Approximate values: calculated results with some random noise added.

Q: What is the approximate r²SCAN pair binding energy for F$_{\mathrm{O}}^{+}$ + Zr$_{\mathrm{Al}}^{+}$ -> (F$_{\mathrm{O}}$–Zr$_{\mathrm{Al}}$)$^{2+}$ (positive if bound) for F on O's site next to Zr on Al's site in α-Al2O3 (R-3c)? A: about -0.13 eV.
The approximate HSE06 result for the energy to transfer the dopant from the GaAs interior to the interface of substitutional O on the As or P site at the In$_{0.5}$Ga$_{0.5}$P/GaAs(001) heterointerface (2D concentration of 1.56×10¹⁴ atoms per cm²) is about -0.5 eV.
Approximate r²SCAN+rVV10 with HSE06 band edges predicts the E$_c$(SnO) - E$_c$(WSTe) for SnO on WSTe to be 0.56 eV.
If you need the segregation energy per defect for a Mo Σ3(111) grain boundary with a vacancy at the tight site, approximate HSE06 (Ansatz, on a learned potential's structure, mesh ang: 23) gives -3.40 eV.
